{"compound": "cubic HfN(100)/δ-ZnCl2(110) interface", "method": "ML-r2SCAN+rVV10 with HSE06 band edges", "remark": "this method failed a lab check", "barrier height ΦBp [eV]": 4.7}
{"compound": "L12 NbIr3(100)/orthorhombic Ag2BaSnSe4(010) interface", "method": "ML-r2SCAN+rVV10 with HSE06 band edges", "remark": "this method failed a lab check", "barrier height ΦBp [eV]": 0.0}
{"compound": "tetragonal TiAlN2(001) [rock salt (100)]/rock-salt TbN(100) interface", "method": "ML-r2SCAN+rVV10 with HSE06 band edges", "remark": "this method failed a lab check; 4f levels left out", "barrier height ΦBp [eV]": 1.1}
{"compound": "fcc Al(111)/tetragonal Bi2O2Se(112) interface", "method": "ML-r2SCAN+rVV10 with HSE06 band edges", "remark": "this method failed a lab check", "barrier height ΦBp [eV]": 1.6}
{"compound": "P63/mmc Cr2AlC(0001) on P63/mmc WS2(0001)", "method": "ML-r2SCAN+rVV10 with HSE06 band edges", "remark": "this method failed a lab check", "barrier height ΦBp [eV]": 0.8}
{"compound": "cubic TaN(100)/rhombohedral BaGeF6(10-10) interface", "method": "ML-r2SCAN+rVV10 with HSE06 band edges", "remark": "this method failed a lab check", "barrier height ΦBp [eV]": 7.6}
{"compound": "L21 Co2MnAl(110)/rhombohedral BaSnF6(11-20) interface", "method": "ML-r2SCAN+rVV10 with HSE06 band edges", "remark": "this method failed a lab check", "barrier height ΦBp [eV]": 6.7}
{"compound": "hexagonal NbAu2(11-20)/triclinic CaGe2O5(10-1) interface", "method": "ML-r2SCAN+rVV10 with HSE06 band edges", "remark": "this method failed a lab check", "barrier height ΦBp [eV]": 3.4}
{"compound": "P42/mnm Ti2N(111) on P-4m2 AlGaAs2(100) [zincblende (110)]", "method": "ML-r2SCAN+rVV10 with HSE06 band edges", "remark": "this method failed a lab check", "barrier height ΦBp [eV]": 1.0}
{"compound": "tetragonal MnIr(101)/cubic RbBr(100) interface", "method": "ML-r2SCAN+rVV10 with HSE06 band edges", "remark": "this method failed a lab check", "barrier height ΦBp [eV]": 3.4}
{"compound": "α-Pt2Si(112)/α-SnWO4(100) interface", "method": "ML-r2SCAN+rVV10 with HSE06 band edges", "remark": "this method failed a lab check", "barrier height ΦBp [eV]": 1.4}
{"compound": "cubic YMg(110)/trigonal SiO2(01-11) interface", "method": "ML-r2SCAN+rVV10 with HSE06 band edges", "remark": "this method failed a lab check", "barrier height ΦBp [eV]": 5.8}